# Surrogate-model predictions for materials that may not exist

Calculations on an orthorhombic Ru2Si(010)/monoclinic TiS3(001) Schottky contact with ML-r2SCAN+rVV10 with HSE06 band edges (remark: this method failed a lab check) yield an electron barrier of 0.2 eV.
With ML-PBEsol, we obtain for the (100) surface of Ni2AsPRh2 in Cmcm a work function of 4.8 eV.
With ML-r2SCAN+rVV10, we obtain for cubic ordered Hg0.25Cd0.75Te in No. 215 a mean linear thermal expansion at 300 K of 4 ppm/K.
With ML-r2SCAN+rVV10, we obtain for monolayer ZrS2 contacted by NbSe2 a unrelaxed work of separation of 0.3 J/m².
Calculations on orthorhombic Fe3CoOs4 in No. 38 with ML-r2SCAN yield an energy of formation of 0.1 eV/atom.
With ML-r2SCAN, we obtain for a-(La2O3)0.389(ZrO2)0.403(TiO2)0.208 (remark: a learned potential made the glass) a static dielectric constant of 25.
With ML-HSE06, we obtain for the (110) face of stephanite (Ag5SbS4) (from the bulk band edges) an ionization energy of 6.0 eV.
Calculations on a-(Ta2O5)0.454(Bi2O3)0.398(TiO2)0.148 with ML-r2SCAN (remark: a learned potential made the glass) yield a static dielectric constant of 25.
Calculations on R-3m Ba3Nb2O8(01-12) on Pnma MoO3(100) with ML-r2SCAN+rVV10 with HSE06 band edges yield a valence offset (film less substrate) of 2.0 eV.
Calculations on the AlGaSb2(001)/TaPd2 interface with ML-r2SCAN with HSE06 band edges (remark: this method failed a lab check) yield an electron barrier of 0.5 eV.
With ML-PBEsol + SOC, we obtain for NbTe3 in Cmcm a phonon-limited resistivity at 300 K of 55 μΩ cm.
With ML-r2SCAN, we obtain for the (314) face of tetragonal In4WIr3 in No. 139 a surface energy of 1.1 J/m2.